These calculated values have been blurred a little, so none is exact

| compound | space group | case | method | remark | result |
|---|---|---|---|---|---|
| hexagonal GaN | - | substitutional Ca impurity at the Ga site complexed with a substitutional Mg impurity at the Ga site | approximate HSE | - | (0/-1) thermodynamic transition level below the conduction band edge 2.71 eV |
| monoclinic ZrO2 | P2_1/c | substitutional Nb impurity at the Zr site complexed with interstitial F | approximate HSE | Nb_Zr–F_i(+2) can rearrange into a lower defect; Nb_Zr–F_i(+2) is lower with its parts further apart; Nb_Zr–F_i can rearrange into a lower defect; the host may rearrange around Nb_Zr–F_i(+2) | (+2/+1) thermodynamic transition level below the conduction band edge 4.47 eV |